Predictions of a model fitted to DFT for materials that may not exist:

We ran ML-DFT (r2SCAN) on KLiNb₂In₂O₉ in P1̄ and found that its hole eff. mass is 9.6 m0. We ran ML-DFT (r2SCAN) on Na₈Mg₃CdSn₄S₁₆ in I4̄ and found that its K_0 is 29.5 GPa. We ran ML-evGW0 on Mg₃TeSe₂ in Cc and found that its estimated energy band gap is 4.29 eV. When Ge/Si0.03125Ge0.96875 on Al0.1875Ga0.8125P(110) is calculated with ML-HSE06 + SOC (remark: this method failed a lab check), the valence band offset E_v(Ge) − E_v(Si₀.₀₃₁₂₅Ge₀.₉₆₈₇₅) is 0.03 eV. When the (001) face of Ba₄Mg₄Mn₂Zn₂As₄O₅ in P4mm is calculated with ML-DFT (r2SCAN), the specific surface energy is 0.74 J/m². We ran ML-r2SCAN+rVV10 on Ba₀.₅₁La₀.₄₉O₁.₂₄₅ glass (remark: a learned potential made the glass) and found that its formation energy is -3.24 eV/atom. We ran ML-DFT (r2SCAN) on Ge₀.₅₃Zr₀.₃₆Li₀.₁₁O₁.₈₃₅ glass (remark: a learned potential made the glass) and found that its low-frequency dielectric constant is 12.1. We ran ML-r2SCAN+rVV10 on Al₀.₄₉Si₀.₃₄Zr₀.₁₇O₁.₇₅₅ glass (remark: a learned potential made the glass) and found that its density ρ is 3.24 g cm⁻³. We ran ML-DFT (r2SCAN) on the (201̄) face of LaScC₂ in P2₁/m and found that its specific surface energy is 1.08 J/m². When the interface between amorphous Si₀.₉Tb₀.₁O₁.₄₂N₀.₃₅ and Si is calculated with ML-r2SCAN with hybrid band edges (remark: a learned potential made the glass; this method failed a lab check; 4f levels left out), the CBO (Si₀.₉Tb₀.₁O₁.₄₂N₀.₃₅ minus Si) is 2.45 eV. When FeBr₃ in bilayer form is calculated with ML-r2SCAN+rVV10 (remark: this method failed a lab check), the ideal work of separation is 0.202 J/m². We ran ML-DFT (r2SCAN) on Ce₃Y₃TaZn₈Co in F4̄3m and found that its estimated energy band gap is 0.00 eV. We ran ML-DFT (r2SCAN) on amorphous Si57Al32Ta11 oxynitride with 34% N (remark: a learned potential made the glass) and found that its formation energy is -2.25 eV/atom. When the tetragonal Pd₄Se(100)/orthorhombic antiperovskite Ca₃AsN(100) interface is calculated with ML-r2SCAN+rVV10 with HSE06 band edges (remark: this method failed a lab check), the n-type barrier height is 1.38 eV. When Al-doped Ir at 750 K is calculated with ML-DFT (r2SCAN), the free energy of grain boundary segregation is -0.23 eV. When Pb₀.₆₈Sc₀.₁₆Ca₀.₁₆O₁.₀₈ glass is calculated with ML-r2SCAN+rVV10 (remark: a learned potential made the glass), the density ρ is 6.98 g cm⁻³.